Machine-learning estimates, not calculations

Task: estimate the estimated HSE06 result for interstitially diffusing W [+2] in InGaZnO4 [P2/m] (ordered crystalline).
Answer: diffusion barrier 1.48 eV

Q: What does ML-estimated HSE06 give for In occupying one Si site adjacent to Ca substituting for Si in β-Si3N4 [P63/m]?
A: The binding energy of the -3 complex is -1.21 eV.

Q: What does ML-predicted HSE06 give for I on O's site next to interstitial H in α-quartz SiO2 (remark: shallow levels aren't counted)?
A: The thermodynamic 0/-1 level above the valence band is 7.7 eV.

Q: What does surrogate HSE06 give for Mn on B's site next to P on B's site in h-BN [P63/mmc]?
A: The fixed-charge binding energy (q = +2) is 0.6 eV.

Q: What does surrogate HSE06 give for one Co atom in place of a host Si atom and the Pd_Si substitutional defect on neighbouring sites in diamond cubic Si [Fd-3m] (remark: shallow levels aren't counted)?
A: The depth of the +1/0 level below the CBM is 0.68 eV.

Q: What does ML-estimated r2SCAN give for vacancy-assisted As on O sites (with V_O) carrying total charge +1 in ZrSiO4 (zircon-type)?
A: The migration barrier is 2.67 eV.

Task: estimate the estimated HSE06 result for substitutional Sr on the Be sublattice next to an extra, interstitial C atom in wurtzite BeO [P63mc].
Answer: defect-pair binding energy for Sr_Be(0) + C_i(+1) → Sr_Be–C_i(+1) 0.85 eV

Task: estimate the ML-predicted r2SCAN result for the +2 state of interstitial Sn atoms in Si2N2O (orthorhombic).
Answer: migration enthalpy 0.92 eV

Task: estimate the surrogate HSE06 result for the 1NN complex of interstitial Cu with the Mg_C substitutional defect in C [Fd-3m] (remark: shallow levels aren't counted).
Answer: 0/-1 charge-state transition energy above the VBM 2.34 eV

Task: estimate the ML-estimated HSE06 result for B on In's site next to Ti on In's site in bixbyite In2O3 [Ia-3].
Answer: E_B (neutral) 0.15 eV

Q: What does ML-HSE06 give for substitutional C on the O sublattice paired with a F atom occupying an O site in rutile TiO2?
A: The stabilization energy of the pair in C_O(+6) + F_O(+1) → C_O–F_O(+7) is -0.19 eV.

Q: What does estimated HSE06 give for substitutional In on the Al site next to Mn occupying one Al site in wurtzite AlN?
A: The binding energy with the Fermi level at the conduction band's bottom is -0.02 eV.